Surrogate-model predictions

crystal & method & work of separation [J/m²] \\
\hline
FeRh(100) (Pm3̄m) grown on Ir(111) (Fm3̄m) & surrogate r2SCAN+rVV10 & 5.28 \\